* Cu2In5Pd5 (space group C2/m): ML-DFT-r2SCAN phonon-limited resistivity at 300 K 8.8 μΩ cm
* Br4Li2Sr (space group C2/m): ML-r²SCAN+rVV10 hole mass 2.00 m_e
* Sc5Pb3 on Si(111): ML-r²SCAN with HSE06 band edges (remark: this method failed a lab check) electron barrier 0.21 eV
* AsN50W25Y (space group P2_1/m), interstitial N: ML-DD-RSH-CAM (remark: further charges may be stable) transition level above valence band (0/-1) 1.50 eV
* Ca2GaO6Ta (space group P2_1/m): ML-r²SCAN+U (remark: without LO-TO splitting) highest zone-center phonon 848 cm⁻¹
* Ir5Si4 (space group P-1): ML-r²SCAN, from the Fermi surface mean plasma frequency 3.12 eV
* a-YSiAlO$_{x}$ (Y:Si:Al = 63:32:5): ML-r²SCAN+rVV10 (remark: a learned potential made the glass) density 4.34 g/cm³
* TaC(100)/PtS(101): ML-r²SCAN+rVV10 with HSE06 band edges (remark: this method failed a lab check) electron barrier 0.77 eV
* Cl6PtS2 (space group Pba2): ML-r²SCAN+rVV10 formation energy -0.49 eV per atom
* Gd3SbTe2 (space group P-3m1), (01-12)-oriented surface: ML-DFT-r2SCAN work function 3.15 eV
* interface of ZnO with In0.25Ga0.75N, (10−10) orientation, at the in-plane lattice constant of ZnO: ML-HSE06 with spin–orbit coupling (remark: this method failed a lab check) electron barrier from the first layer into the second -0.29 eV
* amorphous (ZrO2)0.851(Al2O3)0.115(Bi2O3)0.034: ML-r²SCAN+rVV10 (remark: a learned potential made the glass) density 5.39 g/cm³